# Output of a DFT surrogate for real and hypothetical materials

ML-r2SCAN+rVV10 shifted to the HSE06 gap run on RhTe6Cl3 (R-3c, rhombohedral) finished: real refractive index (589 nm) = 4.1
ML-r2SCAN+rVV10 run on C4H9N (P2_1/c, monoclinic) finished: E(VB) − E(VB−1) = 0.00 eV
ML-r2SCAN run on CaB4S7 (Pmn2_1, orthorhombic) finished: Poisson's ratio (μ) = 0.21
ML-r2SCAN+rVV10 shifted to the HSE06 gap run on Rb2CrCl5 (Pnma, orthorhombic) finished: zero-frequency electronic birefringence Δn(0) = 0.018
ML-HSE06 run on MoFeO3 (P2_1/c, monoclinic) finished: predicted band gap in the presence of spin-orbit coupling = 1.3 eV
ML-r2SCAN+rVV10 run on Cs4PbBr6 (tetracesium lead hexabromide) (R-3c, rhombohedral) finished: sound velocity v_T (shear mode) = 1.3 km/s
ML-r2SCAN+rVV10 with HSE06 band edges run on Ni3Si(110) on top of FeAs2(101) (remark: this method failed a lab check) finished: p-SBH = 0.7 eV
ML-r2SCAN run on Sr2YNbO6 (strontium yttrium niobate) (Fm-3m, cubic) finished: density of states effective mass of holes = 7 m0